Mo5O12F3 [P1]
functional: ML-HSE
predicted band gap: 0.1 eV

La4Mg3Sc2Se8S4 [Cc]
functional: ML-HSE
predicted band gap: 2.5 eV

Ca2TiSnO6 (calcium titanium tin oxide) [Fm-3m]
functional: ML-G0W0 with spin-orbit coupling
predicted band gap: 5.3 eV

CsZn3Cr3Se3S3 [P1]
functional: ML-HSE
predicted band gap: 1.0 eV

CePd3S4 (cerium palladium sulfide) [Pm-3n]
functional: ML-HSE
predicted band gap: 0.0 eV

Fr2NaGdF6 (francium sodium gadolinium fluoride) [Fm-3m]
functional: ML-HSE
predicted band gap: 8.5 eV

RbCdVBr6 (rubidium cadmium vanadium bromide) [C2]
functional: ML-HSE
predicted band gap: 2.7 eV

CaSe3O10 [P21/c]
functional: ML-HSE
predicted band gap: 4.7 eV

Ca2Al8In5Ag5Pd2 [Fmmm]
functional: ML-HSE
predicted band gap: 0.0 eV

EuCrS4(SH) [P21/c]
functional: ML-HSE
predicted band gap: 0.6 eV

SrMg3SiN4 [I41/a]
functional: an ML model of an optimally tuned hybrid with spin-orbit coupling
predicted band gap: 4.3 eV

Zr15MoO32 [P1]
functional: ML-HSE
predicted band gap: 3.0 eV

Cr3CdIn2O8F8 [P-4]
functional: ML-HSE
predicted band gap: 2.7 eV

C12H16Cl2CaN4O8 [P21]
functional: ML-HSE
predicted band gap: 4.7 eV

Ba3Al2O3(BO3)2 [P-3m1]
functional: ML-DD-r²SCANH with spin-orbit coupling
predicted band gap: 7.1 eV

C32H28Br2CuN4 [P-1]
functional: ML-HSE
predicted band gap: 2.8 eV

TlGaCl6 (thallium gallium chloride) [P21212]
functional: ML-HSE
predicted band gap: 2.7 eV

KFe2CuS4 (potassium iron copper sulfide) [Cmc21]
functional: ML-QSGW
predicted band gap: 2.6 eV

YRuSb [Pnma]
functional: ML-HSE
predicted band gap: 0.0 eV

CsCd4As2P [P4/mmm]
functional: ML-HSE
predicted band gap: 0.7 eV

RbNa8Ga3P6 (rubidium sodium gallium phosphide) [Pnma]
functional: ML-HSE06 with spin-orbit coupling
predicted band gap: 1.6 eV

BeB12C2 [R-3m]
functional: ML-DD-RSH-CAM
predicted band gap: 2.4 eV

Zn5OS4 [R3m]
functional: ML-HSE06+D3
predicted band gap: 2.5 eV

In24OsSb7S48 [P1]
functional: ML-HSE
predicted band gap: 1.4 eV

Ge31HfTe8Se24 [Cm]
functional: ML-HSE
predicted band gap: 0.7 eV

Ce2WN3 (cerium tungsten nitride) [C2/m]
functional: ML-HSE
predicted band gap: 0.0 eV

C14H17ClBr2O3 [P-1]
functional: ML-HSE
predicted band gap: 4.5 eV

La4Zn2Bi3Sb4 (lanthanum zinc bismuth antimonide) [I41/amd]
functional: ML-HSE
predicted band gap: 0.0 eV

PbGaF6 (lead gallium fluoride) [P-1]
functional: ML-HSE
predicted band gap: 2.4 eV

Ac9La3Mg8N16 (actinium lanthanum magnesium nitride) [R-3m]
functional: ML-HSE
predicted band gap: 0.0 eV

OsRu8C9 (osmium ruthenium carbide) [P3m1]
functional: ML-HSE06+D3
predicted band gap: 0.0 eV

Zn24V15O60(PO4) [Cm]
functional: ML-HSE
predicted band gap: 4.4 eV